According to ML-r2SCAN meta-GGA, LiBi4BPdO10 [No. 147] has a hole mass (along c) of 2.46 m_e.